Please note that all values here are machine-learned estimates of the indicated method's results, not actual calculations or measurements. Some random noise has been added.

System: one Mo atom in an interstitial position located at the Si(001)/a-In0.9P0.1O1.6 boundary (remark: an idealized interface; a learned potential made the glass); functional: ML-predicted r²SCAN; dopant segregation energy: about 0.3 eV.
The table lists the ML-predicted r²SCAN best-site segregation energy for the Sb_Si substitutional defect where Ru2Si (Co2Si type) meets SiGe(001) (remark: an idealized interface) as -1.21 eV.
ML-predicted HSE predicts the defect-pair binding energy for a defect pair in MoSe2 monolayer with one Pd atom adsorbed on the sheet next to Bi at a site normally held by Se (remark: all defects neutral) to be 1.7 eV.
According to ML-predicted r²SCAN, the bulk-to-interface transfer energy (dopant energy at the best interface site minus that in the semiconductor) for the Mn interstitial at the Si(110) face beneath a layer of Na (remark: an idealized interface) equals -1.32 eV.
Within the ML-predicted HSE approximation, the pairing energy (isolated defects minus complex) for neutral pair from neutral constituents for a vacancy of Si next to Au on Ge's site in zinc-blende SiGe (F-43m, an ordered alloy) takes the value 1.3 eV.
The ML-predicted r²SCAN number for the segregation energy (negative when the best interface site is more stable than a site inside the semiconductor) of a substitutional Be atom at the interface between a-ScTaO4 and SiGe(001) (remark: an idealized interface; a learned potential made the glass) is -1.48 eV.
System: N_Si-Pdᵢ in zinc-blende SiGe (an ordered alloy); functional: ML-predicted HSE; association energy (neutral defects, isolated defects minus complex): 0.92 eV.
For Ta(110) on BaO-terminated cubic perovskite-type BaTiO3(001) with N at an areal density of 10.5 nm^-2 between them (remark: not checked against measurements), the ML-predicted r²SCAN relaxed interfacial work of separation is about 0.84 J m⁻².
For the E_b for neutral pair from neutral constituents (isolated defects minus complex) for a zirconium–copper defect pair (Zr_Ge–Cu_Si) in zincblende SiGe (F-43m, No. 216, ordered alloy structure), the ML-predicted HSE value is 1.5 eV.
